Surrogate-model predictions

[ML-HSE06] 4H-SiC (No. 186), Sn–vacancy complex (Sn_{Si}–V_{C}): E_b (neutral pair from neutral constituents, energy released on pairing) = 1.66 eV
[ML-estimated r2SCAN] Al2O3 (R-3c), Ta migration by the interstitial mechanism, corundum, charge +3: migration barrier = 3.34 eV
[ML-predicted HSE06] monoclinic HfO2, Re–Sc complex (Re_{Hf}–Sc_{Hf}): E_b (Re_{Hf}••• + Sc_{Hf}′ -> (Re_{Hf}–Sc_{Hf})••, energy released on pairing) = 0.76 eV